Source of all values: a machine-learned model estimating the named method's output, not calculations or measurements. Some random noise has been added.

Method: estimated r2SCAN; property: relaxed separation energy per unit area; structure: Bi(0001) in contact with Fe2P-type Pd2Si(0001) across an interface containing 11.8 atoms/nm² of C (remark: not checked against measurements); value: 0.51 J/m2.
With estimated r2SCAN+rVV10, the work of separation (relaxed separated slabs minus the joined interface, per unit area, with the impurity on its preferred side) for the interface between Mo(110) and rock salt-type LiF(001) containing 12.7 Cl atoms per square nanometre (remark: this method failed a lab check: a work of adhesion's change between two substrates) is 0.1 J/m2.
At the estimated r2SCAN level, the relaxed work of adhesion for the Ir(001)/bixbyite-type Y2O3(110) boundary decorated with H at a coverage of 0.90 ML (remark: not checked against measurements) is 0.8 J/m2.
The estimated r2SCAN+rVV10 prediction for the relaxed work of adhesion of NiAl(110)/YOF(0001) (rhombohedral oxyfluoride structure) with 12.1 atoms/nm² of O between film and substrate (remark: this method failed a lab check: a work of adhesion's change between two substrates) is about 0.5 J/m².
Based on estimated r2SCAN+rVV10, the relaxed work of separation for the interface between CuZn(110) and Ni2B(101) (CuAl2 structure) containing O at 0.25 monolayer coverage (remark: this method has passed no lab check, and failed one on pairs that react) is estimated at 2.5 J/m².
Within the estimated r2SCAN+rVV10 approximation, the relaxed work of separation (cost per unit area of detaching the film, with the impurity on the more favourable face) for a film of CuPd(110) on Hf-ended SrHfO3(101) (orthorhombic perovskite structure) with Zr impurities at 8.3e14 cm⁻² at the interface (remark: this method failed a lab check: a work of adhesion's change between two substrates) takes the value about 2.73 J/m².
The estimated r2SCAN+rVV10 value of the interfacial work of separation (both surfaces relaxed, impurity retained by the one that binds it more strongly) for Ag(111) on SiO2(111) (α-cristobalite structure) with 3/4 ML of Cl where the two meet (remark: this method failed a lab check: a work of adhesion's change between two substrates) is 0.3 J/m².
For the interfacial work of separation of B-ended aluminium diboride-type NbB2(0001) coated with Au(001), with H at a coverage of 1/3 ML at the boundary (remark: this method has passed no lab check, and failed one on pairs that react), estimated r2SCAN+rVV10 yields about 2.0 J/m2.
